About these data: all values are estimated by a machine-learned model of the named method and are neither calculated nor measured. Some random noise has been added.

Within the ML-r2SCAN approximation, the dopant segregation energy for an interstitial O atom at the boundary between Si(111) and a film of Gd5Si3 (remark: an idealized interface) takes the value -1.9 eV.
The short answer is that the ML-r2SCAN dopant segregation energy for the W interstitial at the buried interface of PdH (relaxed from COD 1539199)-covered Si(111) (remark: an idealized interface) is -2.0 eV.
Within ML-r2SCAN, the segregation energy (dopant energy at the best interface site minus that inside the semiconductor) for a substitutional Bi atom at the Ni2Ga3/Si(110) interface (remark: an idealized interface) comes to -1.15 eV.
In the ML-r2SCAN description of one Mg atom in place of a host Si atom at the plane of contact between LaSi2 and SiGe(001) (remark: an idealized interface), the interface segregation energy (referenced to the dopant inside the semiconductor, negative if the best interface site attracts it) is -1.79 eV.
For the segregation energy (dopant energy at the best interface site minus that inside the semiconductor) of Se on a host lattice site placed at the HfMo2-on-Si(110) interface (remark: an idealized interface), ML-r2SCAN yields about -2.5 eV.
Q: What is the ML-r2SCAN dopant segregation energy (best interface site relative to the semiconductor interior, negative if the interface is preferred) for substitutional Te on the Ge site at the boundary between Ge(110) and a film of TiSi2 (remark: an idealized interface)? A: about -2.81 eV.
Density functional theory with ML-r2SCAN puts the segregation energy (final minus initial energy as the dopant leaves the semiconductor interior for the best interface site) for N at an interstitial site at the junction of PtGe and Si(111) (remark: an idealized interface) at about -0.7 eV.
We consider Be at a site normally held by Si at the junction of Y3Si5 and SiGe(110) (remark: an idealized interface), for which the ML-r2SCAN segregation energy per atom (most stable interface position minus a position inside the semiconductor) is -1.2 eV.
Method: ML-r2SCAN; property: segregation energy (final minus initial energy as the dopant leaves the semiconductor interior for the best interface site); structure: Zn at an interstitial site where TaMoN meets SiGe(110) (remark: an idealized interface); value: -2.0 eV.
For a single Sb atom replacing Si at an interface site in the Ta/Si(001) stack (remark: an idealized interface), ML-r2SCAN gives the segregation energy (minimum dopant energy over interface sites minus its energy within the semiconductor) as -1.1 eV.
In the case of P on the Si sublattice at the interface between RhGe and Si(001) (remark: an idealized interface), the segregation energy per dopant atom from ML-r2SCAN is -0.9 eV.
At the ML-r2SCAN level, the segregation energy (final minus initial energy as the dopant leaves the semiconductor interior for the best interface site) for the N interstitial at the interface of Ge(110) with an overlayer of Hf5Si3 (remark: an idealized interface) is -3.1 eV.
Note on a substitutional Be atom at the interface of Si(001) with an overlayer of amorphous Mg0.8Al0.2O1.1 (remark: an idealized interface; a learned potential made the glass): segregation energy per dopant atom with ML-r2SCAN is about -1.1 eV.
The entry for one Al atom in an interstitial position where Ca5Si3 (relaxed from COD 1525743) meets Ge(111) (remark: an idealized interface) records the ML-r2SCAN bulk-to-interface transfer energy (dopant energy at the best interface site minus that in the semiconductor) as -2.3 eV.
Q: What is the ML-r2SCAN interface segregation energy (referenced to the dopant inside the semiconductor, negative if the best interface site attracts it) for an interface between K and Si(111) containing interstitial Ni (remark: an idealized interface)? A: -0.93 eV.
If ML-r2SCAN is used for one vanadium atom in an interstitial position at the junction of Pd2Si (Fe2P type) and Ge(111) (remark: an idealized interface), the resulting interface segregation energy (referenced to the dopant inside the semiconductor, negative if the best interface site attracts it) is -2.42 eV.
Q: What is the ML-r2SCAN interfacial segregation energy (energy at the preferred interface site, taking the semiconductor interior as zero) for the S-on-Si substitution located at the SiGe(110)/HfN boundary (remark: an idealized interface)? A: -2.6 eV.
The short answer is that the ML-r2SCAN interfacial segregation energy (energy at the preferred interface site, taking the semiconductor interior as zero) for ErSi (CrB type) on Si(110) with the C_Si substitutional defect at the interface (remark: an idealized interface) is about -0.9 eV.
